Rough figures, taken from calculations and perturbed at random.

Approximate DFT (r2SCAN) predicts the lowest energy found relative to the nearest pair (charge +2, 4.36 Å apart) for N on C's site next to N on C's site in 3C-SiC (F-43m) to be -0.32 eV.
The lowest energy found relative to the nearest pair (charge 0, 3.23 Å apart) that approximate DFT (r2SCAN) assigns to a Cu-on-Zn substitution neighboring a F-on-O substitution in ZnO is 0.56 eV.
This section concerns W on Hf's site next to a vacancy of O in monoclinic HfO2 (P21/c), whose lowest energy found relative to the nearest pair (charge +4, 3.92 Å apart) in approximate DFT (r2SCAN) is -0.16 eV.
Using approximate DFT (r2SCAN), we find that the lowest energy found relative to the nearest pair (charge -2, 4.92 Å apart) for N on O's site next to N on O's site in ZrSiO4 (I41/amd) is about -0.05 eV.
As for an Al-on-Si substitution neighboring a missing O atom in sinoite (Si$_2$N$_2$O), the lowest energy found relative to the nearest pair (charge +1, 4.0 Å apart) with approximate DFT (r2SCAN) comes out at 0.75 eV.
The approximate DFT (r2SCAN) functional places the lowest energy found relative to the nearest pair (charge -2, 4.37 Å apart) for a Mg-on-Al substitution neighboring a Zn-on-Al substitution in AlN at about -0.38 eV.
Here the lowest energy found relative to the nearest pair (charge -3, 4.94 Å apart) for a Na-on-Sn substitution neighboring a missing Sn atom in alpha-SnO (P4/nmm) is given by approximate DFT (r2SCAN) as about 0.2 eV.
Next is a Mg-on-In substitution neighboring a Si-on-In substitution in InP, where approximate DFT (r2SCAN) puts the lowest energy found relative to the nearest pair (charge 0, 5.91 Å apart) at about 0.2 eV.
Property: lowest energy found relative to the nearest pair (charge 0, 4.77 Å apart); system: C on O's site next to W on Hf's site in HfZrO4 (Pc, an ordered alloy); approximate DFT (r2SCAN) value: 2.56 eV.
